Machine-learning estimates, not calculations

Task: estimate the estimated HSE06 result for the Be_Ga-Y_Ga pair in wurtzite GaN (remark: shallow levels aren't counted).
Answer: ε(0/-1) above the valence band maximum 0.57 eV

Task: estimate the surrogate HSE06 result for a complex of one Sb atom in place of a host Ge atom and an extra K atom between lattice sites at nearest-neighbour separation in rutile GeO2 in P42/mnm (remark: shallow levels aren't counted).
Answer: thermodynamic charge transition level (+2/0) from the valence band 3.68 eV

Task: estimate the estimated HSE06 result for the Cu_Ga-P_As complex in cubic GaAs.
Answer: binding energy at E_F = mid-gap 0.06 eV

Task: estimate the surrogate HSE06 result for the Ba_Zr-P_Zr pair in monoclinic ZrO2.
Answer: binding energy (positive if they attract) (Ba_Zr(+1) + P_Zr(+1) → Ba_Zr–P_Zr(+2)) 1.35 eV

Q: What does ML-estimated HSE06 give for a nearest-neighbor pair of an O atom at an interstitial site and Pt at a Si site in 3C-SiC in F-43m?
A: The binding energy at E_F = mid-gap is 0.83 eV.

Q: What does estimated HSE06 give for the Lu_Si-N_Si complex in Si-I?
A: The complex binding energy with E_F at the valence band's top is 1.58 eV.

Q: What does ML-predicted HSE06 give for the Mo_Hf-V_O pair in monoclinic HfO2?
A: The reaction energy gain for Mo_Hf(-1) + v_O(0) → Mo_Hf–v_O(-1) is 1.01 eV.

Q: What does surrogate HSE06 give for diffusing P interstitials with charge +1 in AlN in P63mc (wurtzite)?
A: The diffusion barrier is 1.2 eV.

Task: estimate the ML-HSE06 result for Zn replacing an Al atom next to a Cr atom at an interstitial site in α-Al2O3 in R-3c.
Answer: binding energy (positive if they attract) (Fermi level at the valence band's top) 0.36 eV

Task: estimate the ML-HSE06 result for Y at a Si site next to a V_Si vacancy in α-quartz SiO2.
Answer: complex binding energy for total charge 0 3.55 eV

Q: What does ML-HSE06 give for Br on Te's site next to Cl on Te's site in zinc-blende ZnTe?
A: The pair binding energy for a Fermi level at the conduction band's bottom is 0.63 eV.

Task: estimate the estimated r2SCAN result for interstitial W atoms, q = +2 in Ga2O3 in C2/m (β-phase).
Answer: activation energy for migration 1.14 eV

Q: What does ML-predicted HSE06 give for a single S atom replacing O and the Y-on-Sn substitution side by side in rutile SnO2 in P42/mnm?
A: The binding energy (positive if they attract) (S_O(+6) + Y_Sn(-1) → S_O–Y_Sn(+5)) is 3.32 eV.

Task: estimate the estimated r2SCAN result for interstitially diffusing Ge in the +1 charge state in GaP (zinc-blende).
Answer: long-range migration barrier 0.82 eV

Q: What does estimated HSE06 give for the first-neighbour pair formed by F occupying one O site and Ag occupying one Ti site in rutile TiO2?
A: The defect-pair binding energy for Ag_Ti(-1) + F_O(+1) → Ag_Ti–F_O(0) is 0.35 eV.

Q: What does estimated HSE06 give for S substituting for P immediately neighbouring Ga at a site normally held by P in ZB InP?
A: The pair binding energy (Ga_P(+1) + S_P(+1) → Ga_P–S_P(+2)) is -0.09 eV.

Q: What does ML-estimated HSE06 give for a missing Hf atom beside a Na atom occupying a Hf site in HfSiO4 in I41/amd (remark: shallow levels aren't counted)?
A: The transition level below conduction band (0/-1) is 6.17 eV.

Q: What does ML-predicted HSE06 give for a complex of a C_O substitution and a vacant oxygen site in wurtzite ZnO (remark: shallow levels aren't counted)?
A: The +4/+2 thermodynamic level (from VBM) is 0.05 eV.

Task: estimate the ML-HSE06 result for a complex of aluminum substituting for indium and lanthanum in place of one indium atom in bixbyite In2O3 in Ia-3.
Answer: binding energy of the pair in charge state 0 0.16 eV